Task: estimate the ML-r2SCAN+rVV10 result for glassy Ag32In11Se28Sn29 (remark: a learned potential made the glass).
Answer: formation energy per atom (E_form) -0.10 eV per atom

Task: estimate the ML-r2SCAN+U result for Ni4TaNb4Sb3O24 (space group P-1).
Answer: bulk modulus 180 GPa

Task: estimate the ML-r2SCAN+U result for Bi2ZnO6 (space group P42/m).
Answer: predicted band gap 0.18 eV

Q: What does ML-r2SCAN meta-GGA give for Nb3VC2N2 (space group P3m1)?
A: The intraband plasma frequency is 4.51 eV.